# Output of a DFT surrogate for materials that may not exist (not first-principles results)

Compound  Theory  Remark  Density ρ [g/cc]
non-crystalline In₀.₄₃Si₀.₂Zn₀.₂₁Al₀.₁₆O₁.₄₉₅  ML-r²SCAN+rVV10  a learned potential made the glass  5.1
non-crystalline Al₀.₃₄Sn₀.₂₈Zn₀.₂Si₀.₁₈O₁.₆₃  ML-r²SCAN+rVV10  a learned potential made the glass  4.5